Estimates, from a fitted model

For each compound: ML-estimated band gap [eV]; ML-estimated thermal conductivity κ [W/(m K)]; ML-estimated mean atomic volume [Å³]
Zn0.9Ga0.1P0.08S0.92 = 2.97 4.67 19.90
Mg2SmTa0.7Nb0.3O6 = 4.24 2.36 11.68
Sr3Sc4Se9 = 1.75 1.65 25.2
FePSe = 0.29 12.6 14.65
K3LiRe2O9 = 3.70 1.43 16.02
Ba3Ta2CuO9 = 2.76 2.54 13.65
AlP0.7As0.3 = 2.23 27.4 21.1
NaEu0.08Te1.92Au = 0.64 1.87 28.0
Zn0.9Al0.1Se = 2.68 5.2 22.7
KCdP2H4O9 = 5.47 1.25 11.37
Rb1.99Cs0.01Mo3Se3O16 = 3.12 1.46 15.56
ZnSiAs0.5P1.5 = 2.01 12.0 19.55
BiSc0.57Ho0.43Se3 = 0.51 0.66 26.4
Sr4ZnCuN4 = 1.17 1.90 18.51
KGa0.2Fe0.8Si3O8 = 3.78 2.62 14.38
RbLaCdCoSe4 = 1.51 0.90 28.4
As2S2.1Se0.9 = 2.10 1.46 24.3
AlPSeS3 = 3.06 2.54 24.2
Al7Tl3Zn8Se8S12 = 2.88 1.20 22.8
LiHoAgS3 = 2.39 1.04 20.3
Zn0.1Mn0.9Ga2Se4 = 2.53 2.69 24.7
Cs2PdSe2 = 1.57 0.98 32.7
K2Sm1.5In1.5AgSe6 = 1.96 0.66 28.3
Ba1.7La0.3FeSbO6 = 2.13 2.96 13.89